About these data: all values are estimated by a machine-learned model of the named method and are neither calculated nor measured. Some random noise has been added.

At the ML-predicted HSE06 level, the cluster binding energy (isolated neutral vacancy and dopants minus the neutral cluster) for a cluster of two Al and one Zn substituted next to a vacancy in silicon is 4.0 eV.
With exchange and correlation described by ML-predicted r2SCAN, the interfacial segregation energy (energy at the preferred interface site, taking the semiconductor interior as zero) for the Al_i defect at the junction of Pt2Ge and Si(001) (remark: an idealized interface) is -4.4 eV.
We report the ML-predicted HSE06 defect-defect binding energy for Na at a site normally held by Si in the first coordination shell of Be on the Si sublattice in silicon (remark: all defects neutral) as 1.91 eV.
Estimated relaxed work of separation (cost per unit area of detaching the film, with the impurity on the more favourable face) for K(110) bonded to Ti-ended 211 MAX-type Ti2AlN(0001) with C at 13.1 atoms per nm² in between (remark: not checked against measurements) (ML-predicted r2SCAN): about 1.62 J/m2.
